| crystal | space group | theory | e⁻ polaron binding energy [meV] |
|---|---|---|---|
| SrHfTeO6 | P312 | ML-r2SCAN | 155 |